Estimated by a model fitted to DFT

{"compound": "FePt(001)/BaO2(001) junction", "method": "ML-predicted r2SCAN+rVV10", "remark": "this method failed a lab check: work of separation", "work of separation [J m⁻²]": 3.31}